Values estimated by a neural network.

| crystal | symmetry | case | method | remark | result |
|---|---|---|---|---|---|
| interface of InP with Ga0.375In0.625As, (001) orientation, at the in-plane lattice constant of GaSb | - | - | ML-HSE06+SOC | this method failed a lab check | band offset CBM(In0.625Ga0.375As) − CBM(InP) -0.4 eV |
| MgMn2AuN | P4/mmm | V_Mg^{0}, Mg-rich regime | ML-r²SCAN | - | defect formation enthalpy ΔHf 2.0 eV |
| germanium-arsenic-antimony-selenium glass (8 at.% Ge, 35 at.% As, 12 at.% Sb and 45 at.% Se) | - | - | ML-HSE | a learned potential made the glass | predicted band gap excluding tail states 2.0 eV |
| germanium-tellurium-selenium glass (15 at.% Ge, 46 at.% Te and 39 at.% Se) | - | - | ML-r²SCAN | a learned potential made the glass | low-frequency dielectric constant 18 |
| SrCdSiO4 | Ama2 | - | ML-r²SCAN | - | elastic shear modulus 39 GPa |
| Ca5NpN5 | C2/m | - | ML-r²SCAN | - | ε(0) 22 |
| Ac2AuAs2O | C2/m | - | ML-r²SCAN | - | formation energy from the elements -1.9 eV atom⁻¹ |
| LiCl(100)/Nb2O5(001) junction | - | - | ML-r2SCAN+rVV10 with HSE06 band edges | - | band offset VBM(LiCl) − VBM(Nb2O5) 0.8 eV |
| Cs3RbTh2Te6 | C2/m | (100) surface | ML-r2SCAN+rVV10 | - | specific surface energy 0.3 J/m^2 |
| CdSiO3 | R-3 | Er on Cd's site, in the growth that favours it most | ML-r2SCAN with HSE06 band edges | further charges may be stable | defect formation energy E^f for a mid-gap Fermi level -0.3 eV |
| Al14.5La14.1Ta5.6Na6O59.8 glass | - | - | ML-r2SCAN+rVV10 | a learned potential made the glass | mass density (ρ) 5.3 g/cc |
| AgC2Se2O6F6 bilayer | - | - | ML-r2SCAN+rVV10 | this method failed a lab check | energy per unit area required to separate the layers 0.19 J/m^2 |
| RbPdF5 | P-3 | - | ML-r²SCAN | - | bulk modulus B0 24 GPa |
| Pt3Nb on an a-Al2O3 substrate, with 2 interfacial O atoms per nm² | - | - | ML-r²SCAN | a learned potential made the glass | rigid work of separation 2.3 J/m^2 |
| Pt2CuIn | I4/mmm | - | ML-r²SCAN | - | bulk modulus B0 191 GPa |
| V2ZnC MAX phase | - | interstitial vanadium diffusion, path: the easiest | ML-r2SCAN on a learned potential's paths | - | E_mig 0.8 eV |